Estimates, from a fitted model

# ML-estimated band gap E_g [eV]; ML-estimated average atomic volume [Å³/atom]; ML-estimated electronic dielectric constant
SrHoCuN$_{3}$ [Cmcm] 0.89 14.6 7.8
La4ScSbS9 1.84 24 7.3
VCu$_{2}$AsO$_{7}$ 2.49 12.4 3.91
Cs$_{3}$Bi$_{0.24}$Sb$_{1.76}$Br$_{9}$ [P$\bar{3}$m1] 2.48 38 4.42
Rb$_{0.75}$Cs$_{0.25}$HgSbSe$_{3}$ 1.71 31 6.9
LiLaGeSe$_{0.05}$S$_{3.95}$ 3.14 22 5.6
Bi0.46Sb1.54O2.82S0.18 2.70 16.8 5.7
Cd2YVO6 3.09 13.4 4.13
Ag3HS [Pm-3m] 1.43 16.0 7.6
SnPtSe$_{4}$ 1.00 23 14.1
cesium tetrachloroaurate(III) (CsAuCl$_{4}$) 2.43 31 3.23
K9Bi13S23.2Se0.8 1.23 28 8.8
Al0.08Cd0.9Sb0.1Te0.92 1.38 33 7.7
ZrSc$_{2}$Se$_{5}$ 0.94 24 9.1
SbPbN$_{2}$Cl 1.92 19.4 6.9
HfTe$_{1.85}$Se$_{0.15}$ [P$\bar{3}$m1] 0.25 29 13.0
ZnAg$_{2}$P$_{2}$S$_{5.64}$O$_{0.36}$ 2.72 21 5.7
K2Nd2Ti2.92Hf0.08O10 3.37 13.1 4.51
TiCo$_{0.46}$Ni$_{0.54}$O$_{3}$ 2.27 10.2 5.0
Ga$_{3}$GeAg$_{3}$Se$_{8}$ 1.87 24 7.1
NaInI$_{3.94}$N$_{0.06}$O$_{12}$ 4.20 15.4 3.81
Ge$_{0.9}$Si$_{0.1}$Bi$_{2}$Te$_{4}$ [R$\bar{3}$m] 0.23 31 35.0
Sm$_{1.3}$In$_{0.7}$O$_{3}$ 3.93 15.1 3.91
PdSeO 1.08 16.6 11.1
LaSc$_{0.3}$In$_{0.7}$O$_{3}$ 4.33 14.1 4.23
Ga$_{6}$S$_{10}$Pb 2.93 22 5.8
gadolinium tungstate (Gd$_{2}$W$_{3}$O$_{12}$) 4.44 14.8 3.81
KTa3(YO3)4 2.20 13.1 4.29
Ho₃NaS₇Si [P6₃] 2.88 20 5.9
Ag$_{0.9}$Cu$_{0.1}$AlS$_{2}$ 3.26 21 5.0
HoNd3B4O12 5.95 11.8 3.44
CsSmSiTe4 1.54 37 6.6